Machine-learning estimates, not calculations

When Pm-3m HfRu(110) on Fm-3m ThO2(110) is calculated with ML-r2SCAN+rVV10 (remark: this method failed a lab check: work of separation), the work of separation W_sep is 1.57 J/m^2.

We ran ML-r2SCAN+rVV10 on the cubic SiGe(110)/tetragonal ScVO4(101) interface and found that its work of separation W_sep is 0.88 J/m^2.

We ran ML-r2SCAN+rVV10 on the orthorhombic GeSe(100)/trigonal Ho2O2Se(01-11) interface and found that its work of separation W_sep is 0.48 J/m^2.

When Fm-3m ZrC(100) on Fm-3m LaS(100) is calculated with ML-r2SCAN+rVV10, the work of separation W_sep is 1.22 J/m^2.

We ran ML-r2SCAN+rVV10 on the orthorhombic TaB(001)/orthorhombic Cu3Al(001) interface and found that its work of separation W_sep is 4.11 J/m^2.

When the cubic NiAl(110)/tetragonal CuInS2(110) interface is calculated with ML-r2SCAN+rVV10 (remark: this method failed a lab check: work of separation), the work of separation W_sep is 1.29 J/m^2.

When the orthorhombic W2C(010)/tetragonal Ta2Si(101) interface is calculated with ML-r2SCAN+rVV10, the work of separation W_sep is 5.2 J/m^2.

We ran ML-r2SCAN+rVV10 on the hexagonal Ti3SiC2(0001)/orthorhombic CaH2(001) interface (remark: this method failed a lab check: work of separation) and found that its work of separation W_sep is 1.7 J/m^2.

When Ag(001) on a MoO3(100) (molybdite type) substrate is calculated with ML-r2SCAN+rVV10 (remark: this method failed a lab check: a work of adhesion's change between two substrates), the work of separation W_sep is 0.86 J/m^2.

We ran ML-r2SCAN+rVV10 on Fm-3m HgF2(110) on Pnma GdScO3(100) and found that its work of separation W_sep is 2.5 J/m^2.

When Sn(100) on a ZnTiO3(0001) (ilmenite type) substrate is calculated with ML-r2SCAN+rVV10 (remark: this method failed a lab check: a work of adhesion's change between two substrates), the work of separation W_sep is 0.62 J/m^2.

We ran ML-r2SCAN+rVV10 on P63/mmc NbSe2(0001) on Cmme Pb2OClF(010) (remark: this method failed a lab check: work of separation) and found that its work of separation W_sep is 0.21 J/m^2.